According to ML-DFT (r2SCAN), Ba2CuMoO6(101) (I4/mmm) (from the bulk band edges) has an ionization potential of 4.71 eV.

At the ML-r2SCAN+rVV10 with HSE06 band edges level, Ir(111) on CaMoO4(001) (scheelite structure) shows an electron barrier of 1.01 eV.

At the ML-r2SCAN+rVV10 with HSE06 band edges level, the Pb3O4 (110) (Pbam)/FeP2 (101) (Pnnm) heterojunction shows a valence offset (film less substrate) of -0.65 eV.

According to ML-hybrid DFT (HSE06), the Pd(Be) defect in Be4Te3Se (P-4m2) (remark: further charges may be stable) has a transition level above valence band (+1/0) of 0.02 eV.

At the ML-r2SCAN with HSE06 band edges level, the Rh(Mg) defect in CdMg3Se4 (P-43m) (under the most favorable growth conditions for the defect) (remark: further charges may be stable) shows a formation energy with Fermi level in mid gap of 1.64 eV.

At the ML-DFT (r2SCAN) level, CaMn4Co3O12 (Im-3) shows a bulk modulus of 221 GPa.

At the ML-r2SCAN with HSE06's shift level, melt-quenched amorphous (TeO2)0.684(La2O3)0.164(Ga2O3)0.151 (remark: a learned potential made the glass; this method failed a lab check) shows a predicted Tauc gap of 3.83 eV.

According to ML-HSE06 with spin–orbit coupling, AlAs0.5P0.5/MgS0.75Te0.25 on GaAs(110) (remark: this method failed a lab check) has an electron barrier from the first layer into the second of 0.33 eV.

According to ML-DFT (r2SCAN), La5Sr7 (Pmm2) has a predicted band gap of 0.00 eV.

At the ML-r2SCAN+rVV10 level, Sr8As5F (I-4) shows a hole mass of 0.78 m_e.

At the ML-r2SCAN+rVV10 with HSE06 band edges level, AgAlTe2 (101) (I-42d) contacted by RuO2 (100) (P42/mnm) (remark: this method failed a lab check) shows an electron barrier of 1.63 eV.

At the ML-r2SCAN+rVV10 with HSE06 band edges level, N vacancy in C4Rb7BrN2Na2O4S (Imma) (remark: further charges may be stable) shows a transition level above valence band (0/-1) of 3.52 eV.

At the ML-hybrid DFT (HSE06) level, CsYMnS3 (Cmcm) shows a predicted band gap of 3.20 eV.

According to ML-r2SCAN with HSE06 band edges, the S(Bi) defect in Y3BiO3 (C2/m) (under the most favorable growth conditions for the defect) (remark: further charges may be stable) has a formation energy with Fermi level in mid gap of 0.53 eV.

At the ML-DFT (r2SCAN) level, Ca9La3Mg28Zn12Br4 (I-4m2) shows a predicted band gap of 0.00 eV.

At the ML-HSE06 on a learned potential's paths level, interstitial Ag diffusion in AgAlSe2 (I-42d) (ion charge: 1, path: the easiest) shows a migration barrier of 0.05 eV.

At the ML-r2SCAN with HSE06 band edges level, the Ge (111)–PtIn2 interface (remark: this method failed a lab check) shows an electron barrier of 0.71 eV.

At the ML-r2SCAN+rVV10 level, the Sn (100)/SrVO3 (110) interface (remark: this method failed a lab check) shows a work of separation of 0.64 J/m².

At the ML-DFT (r2SCAN) level, WAgCo2 (P4/mmm) shows a plasma frequency of 3.92 eV.

According to ML-DFT (r2SCAN), Sm7Mn3 (P63mc) has a shear modulus of 18.3 GPa.

According to an ML model of the study of adsorption in HSE06+D4 (starting from r2SCAN's structures), YTa4ZnGa(111) (Cccm) has an adsorption energy of S by HSE06+D4 of -3.70 eV.

At the ML-r2SCAN+rVV10 level, amorphous Si73Fe27 oxide (remark: a learned potential made the glass) shows a formation energy of -2.79 eV/atom.

At the ML-r2SCAN+rVV10 with HSE06 band edges level, Fm-3m KBr(100) on Pbcm CaNb2O4(100) shows a valence offset (film less substrate) of -4.17 eV.

At the ML-DFT (r2SCAN) level, MgSc4 (Pnma) shows a bulk modulus of 51.7 GPa.